- PtSnS4 (P2/m): ML-hybrid DFT (HSE06) estimated E_g 1.74 eV
- cubic ScZrPd6 (Fm-3m, No. 225): ML-r2SCAN, from the Fermi surface direction-averaged plasma frequency 4.09 eV
- interface between Cd3La and ZrO2: ML-DFT (r2SCAN) (remark: a learned potential made the glass; this method failed a lab check) metal gate effective work function 3.59 eV
- triclinic CoIr7Ge8(101) (P-1, No. 2): an ML model of the study of adsorption in HSE06+D4 (starting from r2SCAN's structures) oxygen adsorption energy E_ads at the HSE06-D4 level 0.58 eV
- Pr7YScIn7Se17 (R-3): ML-r2SCAN+rVV10 (remark: 4f levels left out) estimated E_g 0.96 eV
- tetragonal BaPt3In4 (P4/mmm, No. 123): ML-DFT (r2SCAN) estimated E_g 0.00 eV
- monoclinic TaVAl(111) (P2/m, No. 10): ML-DFT (r2SCAN) work function φ 4.35 eV
- amorphous Al70Mg23B7 oxynitride with 50% N: ML-r2SCAN+rVV10 (remark: a learned potential made the glass) mass density ρ_m 2.93 g/cm^3
- Rb5Ti3MoBr5Cl9F (P-1): ML-r2SCAN+U+rVV10 formation energy from the elements -1.98 eV/atom
- cubic YSe(100) deposited on tetragonal TiAl(110): ML-r2SCAN+rVV10 (remark: this method failed a lab check) separation work 1.46 J m-2
- orthorhombic Lu2RuO5 (P212121, No. 19): ML-DFT (r2SCAN) electron band mass 11.6 m₀
- junction between Ge and AlAs0.6875P0.0625Sb0.25 on InSb(001): ML-HSE06+SOC (remark: this method failed a lab check) valence band discontinuity ΔE_v (positive if higher in the first layer) 0.74 eV
- Ru2P/GaN(000-1): ML-DFT (r2SCAN) interfacial energy 1.76 J m-2
- non-crystalline Al-Si-O-N (cation ratio Al:Si = 52:48, N/(N+O) = 0.16): ML-r2SCAN+rVV10 (remark: a learned potential made the glass) mass density ρ_m 2.81 g/cm^3
- MoNi4/Si(001), with Ga segregation: ML-DFT (r2SCAN) interfacial energy -0.39 J m-2
- orthorhombic GdFe2SiC(112) (Cmcm, No. 63): ML-DFT (r2SCAN) E_ad of N using r²SCAN -1.41 eV
- MnB2O4 (C2/c), (112) surface, from the bulk band edges: ML-r2SCAN+U VBM depth below vacuum 6.24 eV
- orthorhombic IrPd4Pt (Cmmm, No. 65): ML-DFT (r2SCAN) plasma energy 5.76 eV
- Sr12Nb6TeO (Cmc21), (221) surface: ML-RPBE E_ads(H) from RPBE -0.75 eV
- GaAs0.875P0.125/Al0.375Ga0.625As on In0.5Ga0.5P(001): ML-HSE06+SOC (remark: this method failed a lab check) conduction band discontinuity ΔE_c (positive if higher in the second layer) 0.24 eV
- monoclinic Ag8AlRh7S16 (C2/m, No. 12): ML-DFT (r2SCAN) isotropic average of the lattice thermal conductivity tensor at 300 K without isotopic disorder (phonon Boltzmann equation, r2SCAN meta-GGA) 4.1 W m⁻¹ K⁻¹
- Yb/α-Ga2O3(0001): ML-DFT (r2SCAN) interfacial energy -6.57 J m-2
- monoclinic BeSb2O4 (C2/m, No. 12): ML-DFT (r2SCAN) r2SCAN high-frequency relative permittivity 4.44
- non-crystalline Y0.41Si0.31Sr0.28Ox: ML-hybrid DFT (HSE06) (remark: a learned potential made the glass) estimated band gap E_g including band-tail states 5.19 eV
- non-crystalline Ca0.47Ta0.32Si0.21Ox: ML-r2SCAN with HSE06's shift (remark: a learned potential made the glass; this method failed a lab check) estimated Tauc optical gap 5.27 eV
- orthorhombic Rb2Co3Se4 (Fmmm, No. 69), V_Se center: ML-hybrid DFT (HSE06) (remark: further charges may be stable) (−1/0) CTL above the VBM 1.64 eV
- tetragonal ordered Mn4As0.5P2.5 (I-4, No. 82): ML-hybrid DFT (HSE06) estimated E_g 0.00 eV
- cubic BaZrO3(110)/rhombohedral Ba3As2O8(0001) heterojunction: ML-r2SCAN+rVV10 with HSE06 band edges valence band discontinuity ΔE_v (positive if higher in the film) 0.42 eV
- Zr6FeAl2/3C-SiC(001): ML-DFT (r2SCAN) interfacial energy 1.54 J m-2
- tetragonal Pt3TlAs (P4mm, No. 99): ML-r2SCAN+rVV10 estimated E_g 0.00 eV
- orthorhombic ordered CuHgSeBr0.75Cl0.25(001) (Pmma, No. 51): ML-r2SCAN+rVV10 surface formation energy 0.27 J m-2
- orthorhombic Mn2Rh(151) (Cmcm, No. 63): ML-DFT (r2SCAN) work function φ 4.31 eV